Machine-learning estimates, not calculations

formula; functional; remark; result
cubic Rh(110) deposited on cubic Ba3SnO(100); ML-estimated r2SCAN+rVV10; -; ideal work of separation (W_sep) 2.74 J m-2
V(110) in contact with LiGaO2(010); ML-estimated r2SCAN+rVV10; this method failed a lab check: a work of adhesion's change between two substrates; separation work 2.92 J m-2
Fddd TiGe2(111) on I4/mmm Rb2HgO2(001); ML-estimated r2SCAN+rVV10; this method failed a lab check: work of separation; ideal work of separation (W_sep) 0.39 J m-2
cubic LaCd(100) deposited on cubic Li(110); ML-estimated r2SCAN+rVV10; -; ideal work of separation (W_sep) 1.38 J m-2
hexagonal TiSe(10-10) deposited on tetragonal PtS(101); ML-estimated r2SCAN+rVV10; this method failed a lab check: work of separation; ideal work of separation (W_sep) 1.73 J m-2
P-31c Ti3O(10-10) on Fm-3m Co2MnGe(111); ML-estimated r2SCAN+rVV10; -; ideal work of separation (W_sep) 4.53 J m-2
cubic Co2MnSi(111) deposited on hexagonal Nb4AlC3(0001); ML-estimated r2SCAN+rVV10; -; ideal work of separation (W_sep) 4.6 J m-2
cubic DyH2(111) deposited on hexagonal InN(0001)A; ML-estimated r2SCAN+rVV10; this method failed a lab check: work of separation; ideal work of separation (W_sep) 2.22 J m-2
hexagonal Ho(0001) deposited on hexagonal Lu(10-11); ML-estimated r2SCAN+rVV10; -; ideal work of separation (W_sep) 2.58 J m-2
I4/mmm NbPd3(101) on I4/mcm Co2B(110); ML-estimated r2SCAN+rVV10; -; ideal work of separation (W_sep) 5.77 J m-2
Pm-3m Sc3InN(110) on C2/m BaBiO3(10-1); ML-estimated r2SCAN+rVV10; this method failed a lab check: work of separation; ideal work of separation (W_sep) 4.18 J m-2
P4/nmm TaMoN(001) on F-43m GaAs(110); ML-estimated r2SCAN+rVV10; this method failed a lab check: work of separation; ideal work of separation (W_sep) 0.81 J m-2